Rough figures, taken from calculations and perturbed at random

Calculations on Zn on Ga's site next to a vacancy of In in crystalline InGaZnO4, with Ga and Zn ordered in rows with approximate HSE06 (remark: Zn_Ga–v_In(-4) can rearrange into a lower defect; Zn_Ga–v_In(-4) may not be converged; Zn_Ga–v_In can rearrange into a lower defect) yield a -3/-4 transition level relative to the CBM (downward) of 0.85 eV. Calculations on the first-neighbour pair formed by a single Sn atom replacing Si and a vacant O site in α-quartz SiO2 with approximate HSE06 (remark: Sn_Si–v_O(+2) may not be converged) yield a +2/0 transition level relative to the CBM (downward) of 6.02 eV. With approximate HSE06, we obtain for a complex of Re replacing a Mo atom and the Mo vacancy in 2H-MoS2 (remark: Re_Mo–v_Mo(-3) may not be converged; at or just beyond a band edge in HSE06) a transition level below conduction band (-2/-3) of 0.03 eV. With approximate HSE06, we obtain for a S vacancy paired with an extra, interstitial H atom in 2H-WS2 (P63/mmc) a +1/0 transition level relative to the CBM (downward) of 1.13 eV. Calculations on Cl at a site normally held by O directly beside Zr at a site normally held by Al in corundum (Al2O3) with approximate HSE06 yield a ε(+1/0) measured down from the conduction band edge of 1.34 eV.